Machine-learning estimates, not calculations

Calculations on the Sc-Zr pair (Sc_Y–Zr_Y) in cubic yttrium(III) oxide (Ia-3) with ML-estimated HSE06 hybrid DFT (remark: shallow levels aren't counted) yield a (-1/-2) CTL below the CBM of 0.08 eV.

Calculations on the In-Cl pair (In_Zn–Cl_i) in B4 zinc(II) oxide with ML-estimated HSE06 hybrid DFT yield an association energy for neutral defects (positive if bound) of -0.57 eV.

Calculations on the P-vacancy pair (P_O–V_O) in monoclinic hafnium dioxide with ML-HSE06 hybrid DFT (remark: shallow levels aren't counted) yield a (0/-1) CTL above the VBM of 4.59 eV.

With ML-predicted HSE06 hybrid DFT, we obtain for Zn-vacancy-assisted migration of Zn-site Zr in zinc-blende ZnTe (F-43m) (neutral charge state) a migration barrier of 1.51 eV.

Calculations on the Zn-C pair (Zn_Ge–C_i) in diamond-cubic germanium with ML-predicted HSE06 hybrid DFT yield an association energy for (Zn_Ge-C_i)[-1] from Zn_Ge[-2] + C_i[+1] (positive if bound) of 1.08 eV.

Calculations on Cl on O's site next to Mo on Ga's site in β-Ga2O3 (C2/m) with ML-estimated HSE06 hybrid DFT yield an association energy for Fermi level at the host's own trapped hole's level (positive if bound) of -1.36 eV.

Calculations on diffusion of interstitial Mo in ordered zinc-blende InGaAs2 (P-4m2) (1+ charge state) with ML-predicted r2SCAN meta-GGA yield a migration barrier of 0.66 eV.

Calculations on the Be-Ga pair (Be_Ga–Ga_i) in wurtzite gallium(III) nitride with ML-estimated HSE06 hybrid DFT yield an association energy for neutral defects (positive if bound) of 5.09 eV.

With ML-estimated r2SCAN meta-GGA, we obtain for diffusion of interstitial Re in tetragonal stannous oxide (P4/nmm) (1+ charge state) a migration barrier of 1.24 eV.

With ML-HSE06 hybrid DFT, we obtain for the vacancy-N pair (V_Si–N_i) in zinc-blende SiGe (F-43m) (an ordered alloy) an association energy for neutral defects (positive if bound) of 1.87 eV.

With estimated HSE06 hybrid DFT, we obtain for the Ge-N pair (Ge_Ga–N_As) in zinc-blende gallium(III) arsenide (F-43m) an association energy for (Ge_Ga-N_As)[0] from Ge_Ga[+1] + N_As[0] + e⁻ (positive if bound) of 0.06 eV.

Calculations on B-vacancy-assisted migration of B-site Ca in zinc-blende boron arsenide (F-43m) (2+ charge state) with ML-HSE06 hybrid DFT yield a migration barrier of 3.63 eV.

Calculations on diffusion of interstitial Cr in 4H-silicon carbide (P6_3mc) (2+ charge state) with ML-HSE06 hybrid DFT yield a migration barrier of 3.19 eV.

With surrogate HSE06 hybrid DFT, we obtain for the O-C pair (O_C–C_i) in cubic carbon (Fd-3m) an association energy for (O_C-C_i)[-2] from O_C[-1] + C_i[-1] (positive if bound) of 4.83 eV.

Calculations on Ga migration by the interstitial mechanism in SiO2 (P3221) (α-quartz, charge +3) with ML-estimated r2SCAN meta-GGA yield a migration barrier of 0.18 eV.

With ML-predicted HSE06 hybrid DFT, we obtain for the P-Ti pair (P_Hf–Ti_Zr) in monoclinic HZO (Pc) (an ordered alloy) (remark: shallow levels aren't counted) a (+1/0) CTL below the CBM of 1.85 eV.

With ML-HSE06 hybrid DFT, we obtain for the C-Zn pair (C_O–Zn_Zr) in monoclinic zirconium oxide an association energy for EF at the CBM (positive if bound) of -0.7 eV.

Calculations on Hf on Sn's site next to Si on Sn's site in rutile SnO2 (P42/mnm) with surrogate HSE06 hybrid DFT yield an association energy for neutral defects (positive if bound) of 0.16 eV.

With ML-predicted r2SCAN meta-GGA, we obtain for diffusion of interstitial Cr in wurtzite aluminum nitride (P6_3mc) (2+ charge state) a migration barrier of 2.39 eV.

Calculations on the I-O pair (I_O–O_Zn) in monoclinic IGZO (P2/m) (an ordered alloy) with estimated HSE06 hybrid DFT yield an association energy for neutral defects (positive if bound) of 2.35 eV.

Calculations on the Fe-Ti pair (Fe_i–Ti_i) in rutile (titania) with estimated HSE06 hybrid DFT (remark: shallow levels aren't counted) yield a (+5/+4) CTL above the VBM of 2.48 eV.

Calculations on the C-K pair (C_S–K_i) in 2H-molybdenum(IV) sulfide (P6_3/mmc) with estimated HSE06 hybrid DFT (remark: shallow levels aren't counted) yield a (+1/0) CTL above the VBM of 0.26 eV.

With estimated HSE06 hybrid DFT, we obtain for B on Si's site next to Y on Si's site in β-Si3N4 (P63/m) an association energy for neutral defects (positive if bound) of 1.32 eV.

Calculations on the Ti-H pair (Ti_Si–H_i) in c-silicon with ML-predicted HSE06 hybrid DFT yield an association energy for (Ti_Si-H_i)[-1] from Ti_Si[0] + H_i[-1] (positive if bound) of 0.6 eV.